Values estimated by a neural network (not calculations)

Crystal, Space group, Method, Predicted energy gap [eV]
Gd8W9Mo3O48, R3, ML-HSE06, 5.41
BiKF4, "C2/c, no. 15", ML-HSE06, 6.07